| crystal | theory | remark | valence band offset (β-Al1.5Ga0.5O3 relative to β-Al1.25In0.25Ga0.5O3) [eV] |
|---|---|---|---|
| β-(AlxGa1−x)2O3 (x = 0.75)/β-Al1.25In0.25Ga0.5O3 heterojunction on β-Ga2O3(001) | an ML model of a dielectric-dependent hybrid + spin-orbit coupling | this method failed a lab check | -0.07 |